Surrogate-model predictions

compound, space group, system, theory, remark, result
cubic diamond (C), -, pair made of substitutional B and interstitial K, ML-estimated HSE, -, binding energy (positive if they attract) (B_C(-1) + K_i(+1) → B_C–K_i(0)) 1.24 eV
theta-Al2O3, C2/m, Be on Al's site next to N on O's site, surrogate HSE, -, binding energy (positive if they attract) (Be_Al(+1) + N_O(+3) → Be_Al–N_O(+4)) 2.54 eV
alpha-GaN, -, pair made of an As atom occupying a N lattice site and a Ba atom occupying a Ga lattice site, ML-predicted HSE, shallow levels aren't counted, transition level above valence band (+1/0) 1.03 eV
SiC, P63mc, "Mn migration by the interstitial mechanism, 4H, charge +1", ML-r²SCAN, -, migration barrier 3.26 eV
alpha-quartz SiO₂, "P3₂21, no. 154", pair made of a Fe atom occupying a Si lattice site and interstitial K, surrogate HSE, -, binding energy (positive if they attract) (Fe_Si(-1) + K_i(-1) → Fe_Si–K_i(-2)) 0.04 eV
ZrHfO₄, "Pc, no. 7", "pair made of a Ga atom occupying a Zr lattice site and interstitial Be, an ordered alloy", ML-predicted HSE, -, binding energy (positive if they attract) (Ga_Zr(-1) + Be_i(0) → Ga_Zr–Be_i(-1)) 0.71 eV
zinc blende GaAs, "F4̄3m, no. 216", "diffusion of the C(As)-Va(As) complex, q=-1", ML-estimated r²SCAN, -, migration barrier 2.47 eV
diamond cubic Si, -, pair made of substitutional Bi and interstitial Li, ML-predicted HSE, -, binding energy (positive if they attract) (Bi_Si(+1) + Li_i(+1) → Bi_Si–Li_i(+2)) -0.36 eV
m-HfO₂, -, pair made of a Na atom occupying a Hf lattice site and a Zr atom occupying a Hf lattice site, surrogate HSE, -, binding energy (positive if they attract) (Na_Hf(-3) + Zr_Hf(0) → Na_Hf–Zr_Hf(-3)) 0.07 eV
diamond-cubic Ge, -, Bi-vacancy complex, estimated HSE, shallow levels aren't counted, transition level above valence band (-2/-3) 0.6 eV
α-SnO, -, pair made of interstitial C and interstitial Co, ML-HSE, shallow levels aren't counted, transition level above valence band (+2/+1) 0.21 eV
rutile TiO₂, -, pair made of an I atom occupying an O lattice site and a Na atom occupying a Ti lattice site, surrogate HSE, shallow levels aren't counted, transition level above valence band (+3/+2) 0.46 eV